# Output of a DFT surrogate (not simulated directly)

TlAtCl2 (space group #38) by ML-r2SCAN+rVV10 → predicted least direct gap with spin-orbit coupling 1.13 eV
PoMoO5 (space group #15) by ML-HSE → predicted least direct gap with spin-orbit coupling 2.92 eV
Hg3(IO3)2Cl4 (space group #15) by ML-HSE → predicted least direct gap with spin-orbit coupling 4.09 eV
Ge15RuTe8Se8 (space group #1) by ML-r2SCAN+rVV10 → predicted least direct gap with spin-orbit coupling 0.44 eV
cesium cadmium ruthenium fluoride Cs2CdRuF6 (space group #146) by ML-HSE → predicted least direct gap with spin-orbit coupling 2.91 eV
B13H15ClINO2 (space group #2) by ML-r2SCAN+rVV10 → predicted least direct gap with spin-orbit coupling 3.94 eV
CaAlSnH (space group P3m1) by ML-r²SCAN → predicted least direct gap with spin-orbit coupling 1.45 eV
radium calcium oxide RaCaO2 (space group #62) by ML-GW (G0W0 from r2SCAN) → predicted least direct gap with spin-orbit coupling 4.63 eV
lithium calcium neptunium oxide LiCa2NpO6 (space group #146) by ML-r²SCAN → predicted least direct gap with spin-orbit coupling 1.14 eV
thallium lithium yttrium chloride Tl2LiYCl6 (space group #14) by ML-r2SCAN+rVV10 → predicted least direct gap with spin-orbit coupling 4.34 eV
cesium mercury palladium fluoride Cs2HgPdF6 (space group #139) by ML-r²SCAN → predicted least direct gap with spin-orbit coupling 1.49 eV
K5(O2)Br3 (space group #123) by ML-HSE → predicted least direct gap with spin-orbit coupling 2.84 eV